These calculated values have been blurred a little, so none is exact

With approximate HSE06, we obtain for Ca on Ga's site next to interstitial Ga in β-Ga2O3 a +2/0 level, VBM-referenced of 3.98 eV. Calculations on substitutional Ge on the Si sublattice beside B at a C site in 4H-SiC with approximate HSE06 yield a fixed-charge binding energy (q = +1) of -0.2 eV. Calculations on N migration by the vacancy mechanism in ZrO2 (P21/c) (monoclinic, on O's site, paired with a vacancy of O, charge -1) with approximate HSE06 yield a long-range migration barrier (along [0 1 0]) of 2.7 eV. With approximate HSE06, we obtain for the 1NN complex of the O_N substitutional defect with a single N interstitial in wurtzite GaN (P63mc) (remark: O_N–N_i(-2) has rearranged away from the named sites) a reaction energy gain for O_N(+1) + N_i(-1) + 2 e⁻ → O_N–N_i(-2) of 2.64 eV. With approximate HSE06, we obtain for a complex of C at a N site and Mg in place of one Si atom in β-Si3N4 (P63/m) (remark: C_N–Mg_Si can rearrange into a lower defect) a binding energy for all-neutral constituents of 1.45 eV. With approximate r2SCAN, we obtain for mobile interstitial He [0] in GeO2 (α-quartz) an energy barrier for diffusion (excluding formation) (along [0 0 1]) of 0.37 eV. Calculations on a nearest-neighbor pair of a H interstitial and C substituting for O in HfO2 (Pca21) with approximate HSE06 yield a transition level above valence band (+1/-1) of 3.05 eV. Calculations on the 1NN complex of an extra H atom between lattice sites with C on the O sublattice in alpha-quartz SiO2 (P3221) with approximate HSE06 yield a binding energy when E_F lies at the valence band's top of -2.52 eV. Calculations on the La_Ga–V_Ga complex [-3] in zinc-blende GaP with approximate r2SCAN (remark: The r2SCAN search in 216 sites also met a path whose top is at only about 2.2 eV) yield a rate-limiting migration barrier (in all three dimensions) of 3.4 eV. With approximate HSE06, we obtain for C on B's site next to N on B's site in bulk hexagonal BN (remark: some electrons of C_B–N_B(-2) may be the host's own) a transition level for -1/-2 relative to the VBM of 4.72 eV. Calculations on a complex of Au substituting for Si and a Te_Si substitution in diamond cubic Si (Fd-3m) with approximate HSE06 yield a binding energy of the neutral pair of 1.67 eV. With approximate HSE06, we obtain for the nearest-neighbour pair of the Cl-on-O substitution and substitutional Zr on the Al site in α-Al2O3 a binding energy (positive if they attract) (between neutral defects) of 1.74 eV. With approximate HSE06, we obtain for a nearest-neighbor pair of a missing Zn atom and a N_Se substitution in zinc-blende ZnSe (remark: N_Se–v_Zn can rearrange into a lower defect) a binding energy for E_F pinned at mid-gap of -0.03 eV. Calculations on C occupying one O site and the C_O substitutional defect on neighbouring sites in bixbyite In2O3 with approximate HSE06 (remark: a level of C_O–C_O may be missing) yield a pair binding energy (C_O(+2) + C_O(+2) + 2 e⁻ → C_O–C_O(+2)) of 5.11 eV. With approximate HSE06, we obtain for La on the Ca site paired with an extra, interstitial H atom in CaF2 (Fm-3m) (remark: La_Ca–H_i(+2) is lower with its parts further apart) a E(+2/0) − E_VBM of 4.63 eV. Calculations on a nearest-neighbor pair of Ta substituting for Hf and F substituting for O in Hf0.5Zr0.5O2 in hafnia's polar orthorhombic form, with Hf and Zr in alternate (001) planes with approximate HSE06 yield a charge-neutral pair binding energy of 0.01 eV. With approximate HSE06, we obtain for Be vacancy in wurtzite BeO a transition level above valence band (+1/0) of 0.96 eV. Calculations on the P_In substitutional defect next to Si substituting for In in zinc-blende InP (F-43m) with approximate HSE06 yield a (+3/+2) level measured from the valence band maximum of 0.75 eV. With approximate HSE06, we obtain for a vacancy of O next to interstitial H in hafnon (HfSiO4) a binding energy, neutral complex from neutral partners of 2.23 eV. Calculations on Be_int, q = +2 in CdTe (F-43m) (zinc-blende) with approximate r2SCAN yield a hopping barrier for long-range diffusion (in all three dimensions) of 1.01 eV. With approximate r2SCAN, we obtain for F(i)(-1) in AlAs (zinc-blende) a long-range migration barrier (in all three dimensions) of 0.97 eV. Calculations on an interstitial H atom adjacent to P at a site normally held by Te in zinc-blende ZnTe with approximate HSE06 yield a binding energy (attraction positive) for P_Te(-1) + H_i(-1) → P_Te–H_i(-2) of -0.67 eV.